Machine-learning estimates for real and hypothetical materials

According to an ML model of a learned potential, Te$_{0.76}$Ge$_{0.12}$Al$_{0.12}$ glass has a ρ of 5.2 g/cm^3. According to ML-r²SCAN with HSE06 band edges, substitutional Sc on the Mg site ($\mathrm{Sc_{Mg}}$) in Ga3 Mg1 P5 Sn1 (space group P1, #1) (remark: further charges may be stable) has a (+/0) donor level above the valence band of 1.9 eV. According to ML-r²SCAN+rVV10, Al2 Mg1 S2 Se2 (space group C2, #5) has a shear modulus G of 22 GPa. At the ML-r2SCAN level, Ba4CuB8Ir7 (space group C2/c) shows a bulk modulus K of 126 GPa. According to ML-r2SCAN, At1 Br6 Rb5 (space group C2/m, #12) has an effective mass (holes) of 9 m₀. At the ML-r2SCAN level, CoNiPdNb (space group P63mc) shows a shear modulus G of 79 GPa. According to ML-HSE06, the (100) face of C$_2$H$_9$MnNO$_7$P$_2$ (space group Cc, #9) (from the bulk band edges) has an E$_{vac}$ − E$_{VBM}$ of 5.9 eV. According to ML-r2SCAN, amorphous Si64Al22La14 oxide (remark: a learned potential made the glass) has an estimated bandgap with tail states of 4.4 eV. At the ML-r²SCAN+rVV10 level, a neutral vacant Na site ($\mathrm{Vac_{Na}}$) in Na2 S2 Sr1 (space group Pnma, #62) (Na-rich chemical potentials) shows a defect formation energy of 3.0 eV. At the ML-r2SCAN level, B4 Ba1 Nb2 O10 (space group P2$_1$/c, #14) shows an effective mass of electrons of 9 m₀. At the ML-r2SCAN level, Na2AmO3 (space group C2/m) shows an estimated energy gap of 0.3 eV. According to ML-r2SCAN, Ba3NiGe6PbO14 (space group Pmn21) has a bulk modulus K of 54 GPa. At the ML-r2SCAN level, Sc2BeCoNi7B2 (space group Pm) shows an estimated energy gap of 0.0 eV. At the ML-r2SCAN level, C3 Fe2 Gd2 (space group C2/m, #12) shows a formation energy per atom of -0.2 eV/atom. At the ML-HSE06 level, Sb vacancy in Ra3SrZr18Zn2Sb2O47 (space group P21/c) (remark: further charges may be stable) shows a (+/0) donor level above the valence band of 1.2 eV. According to ML-r²SCAN with hybrid band edges, amorphous Si0.6Ta0.4O1.89N0.21 on GaN (remark: a learned potential made the glass; this method failed a lab check) has a conduction band offset E$_c$(insulator) − E$_c$(semiconductor) of 2.0 eV. At the ML-r²SCAN with HSE06 band edges level, substitutional F on the S site ($\mathrm{F_{S}}$) in Ag1 S1 Te1 Y1 (space group P2$_1$/c, #14) (remark: further charges may be stable) shows a (+/0) donor level above the valence band of 1.4 eV. At the ML-r²SCAN+U and HSE06 level, Ba3 Fe2 I2 O4 (space group C2/c, #15) shows a static relative permittivity of 12. At the ML-HSE06 + SOC level, Mg$_{0.75}$Zn$_{0.25}$S/Ge$_{0.1875}$Si$_{0.8125}$ on Ge(110) (remark: this method failed a lab check) shows a conduction band offset E$_c$(second layer) − E$_c$(first layer) of -0.5 eV. At the ML-r2SCAN level, Fe3 Ga5 P1 (space group P3m1, #156) shows an estimated energy gap of 0.0 eV. At the ML model of a dielectric-dependent hybrid + SOC level, β-Al1.5In0.5O3/β-Ga2O3 on β-Al0.5In0.25Ga1.25O3(−201) (remark: this method failed a lab check) shows a valence band offset E$_v$(first layer) − E$_v$(second layer) of -0.1 eV. At the ML-r2SCAN level, ScSi2IrAu (space group I4/mmm) shows a mean linear CTE at 300 K of 10 ppm/K. According to ML-r2SCAN, B8 Ba4 Br2 I1 Na1 O18 Y2 (space group P4$_2$nm, #102) has an optical dielectric constant of 3.1. According to ML-r²SCAN+rVV10, the (001) face of LiEu(Zr$_2$O$_4$)(SO$_3$)·3H$_2$O (space group P$\bar{1}$, #2) (from the bulk band edges) has an E$_{vac}$ − E$_{VBM}$ of 5.0 eV.